Machine-learning estimates, not calculations

hexagonal LaZn₅(0001) on top of cubic ZrB₁₂(111) by ML-r2SCAN+rVV10 => W_sep 4.13 J/m2
CsCl-type TbMg(110) on top of tetragonal InBi(001) by ML-r2SCAN+rVV10 => W_sep 1.57 J/m2
cubic ScB₁₂(100) on top of trigonal CaSb₂O₆(101̄2) by ML-r2SCAN+rVV10 (remark: this method failed a lab check: work of separation) => W_sep 2.83 J/m2
hexagonal Ti(101̄1) on top of hexagonal WC(112̄0) by ML-r2SCAN+rVV10 => W_sep 6.39 J/m2
tetragonal CrO₂(110) on top of monoclinic Pt₆Si₅(001) by ML-r2SCAN+rVV10 => W_sep 2.98 J/m2
cubic LuRh₂(110) on top of trigonal Hf₂N₂S(011̄1) by ML-r2SCAN+rVV10 (remark: this method failed a lab check: work of separation) => W_sep 2.12 J/m2
cubic Ge(100) on top of rhombohedral NaScO₂(101̄4) by ML-r2SCAN+rVV10 => W_sep 0.64 J/m2
Pm-3m LaSn3(100) on Pnma PdGe(101) by ML-r2SCAN+rVV10 => W_sep 2.03 J/m2
Cu3Au-type HfIr₃(100) on top of C54 RuAl₂(001) by ML-r2SCAN+rVV10 (remark: this method failed a lab check: work of separation) => W_sep 4.81 J/m2
tetragonal InGaAs₂(100) [zincblende (110)] on top of rhombohedral RbYS₂(101̄4) by ML-r2SCAN+rVV10 => W_sep 0.49 J/m2
Li(110)/rutile-type SiO₂(100) interface by ML-r2SCAN+rVV10 (remark: this method failed a lab check: a work of adhesion's change between two substrates) => W_sep 1.06 J/m2
Fm-3m InTe(100) on P-6m2 WC(10-10) by ML-r2SCAN+rVV10 => W_sep 1.14 J/m2
orthorhombic PtSi(011) on top of hexagonal Be(101̄0) by ML-r2SCAN+rVV10 => W_sep 2.63 J/m2
P-3m1 PtSe2(0001) on I41/amd WB(001) by ML-r2SCAN+rVV10 => W_sep 1.18 J/m2
Fddd TiSi2(001) on Fm-3m TaN(100) by ML-r2SCAN+rVV10 => W_sep 2.66 J/m2
hexagonal TaSi₂(101̄1) on top of tetragonal Ir₃Si(001) by ML-r2SCAN+rVV10 => W_sep 4.95 J/m2
tetragonal Y₂BiO₂(001) on top of rhombohedral NaInS₂(101̄4) by ML-r2SCAN+rVV10 (remark: this method failed a lab check: work of separation) => W_sep 1.93 J/m2
orthorhombic Bi₂SiO₅(100) on top of cubic AlP(100) by ML-r2SCAN+rVV10 => W_sep 2.92 J/m2
cubic TaIr₃(100) on top of α-SrBr₂(001) by ML-r2SCAN+rVV10 (remark: this method failed a lab check: work of separation) => W_sep 0.92 J/m2
P63/mcm Zr5Si3(10-10) on Fm-3m Co2MnGe(110) by ML-r2SCAN+rVV10 => W_sep 3.93 J/m2
hexagonal close-packed Os(0001) on top of orthorhombic AuSn₄(010) by ML-r2SCAN+rVV10 => W_sep 2.73 J/m2
cubic MgPd(110) on top of orthorhombic WTe₂(001) by ML-r2SCAN+rVV10 => W_sep 0.94 J/m2
cubic AuZn(110) on top of hexagonal Pt₂Ge(101̄0) by ML-r2SCAN+rVV10 => W_sep 2.81 J/m2
cubic Laves phase PrMg₂(100) on top of cubic Laves phase YNi₂(111) by ML-r2SCAN+rVV10 => W_sep 2.57 J/m2
monoclinic CuAl(001) on top of NaCl-type ErAs(100) by ML-r2SCAN+rVV10 => W_sep 1.83 J/m2
Fm-3m CaS(100) on Cmcm InI(111) by ML-r2SCAN+rVV10 => W_sep 0.44 J/m2
hexagonal Hf(0001) on top of cubic Pd₃Sn(111) by ML-r2SCAN+rVV10 => W_sep 4.11 J/m2
Tl(0001)/ZrSiO₄(100) interface by ML-r2SCAN+rVV10 (remark: this method failed a lab check: a work of adhesion's change between two substrates) => W_sep 0.49 J/m2
rhombohedral Y₂C(0001) on top of cubic Rb₂O(111) by ML-r2SCAN+rVV10 (remark: this method failed a lab check: work of separation) => W_sep 0.3 J/m2
P63/mmc Hf(0001) on P-31m Ta2N(11-2-1) by ML-r2SCAN+rVV10 => W_sep 4.96 J/m2
WC-type ZrTe(101̄0) on top of orthorhombic Sr₂Sn(001) by ML-r2SCAN+rVV10 (remark: this method failed a lab check: work of separation) => W_sep 0.84 J/m2
CuPd(110)/Hf-terminated SrHfO₃(010) interface by ML-r2SCAN+rVV10 (remark: this method failed a lab check: a work of adhesion's change between two substrates) => W_sep 1.39 J/m2